Approximate values from a learned model for possibly hypothetical materials:

compound, space group, method, result
sodium selenate, No. 63, ML-r2SCAN, vibrational Helmholtz energy A_vib at 600 K -74 meV atom⁻¹
K3Rh3BaS8, R-3m, ML-r2SCAN, ab-plane effective electron mass 0.6 m_0
Y2CoIr3Ga4, P-4m2, ML-r2SCAN, ρλ 18 ×10⁻¹⁶ Ω m²
Ge13H13PS5, No. 7, ML-r2SCAN+rVV10 shifted to the HSE06 gap, predicted E_onset − E_g 0.18 eV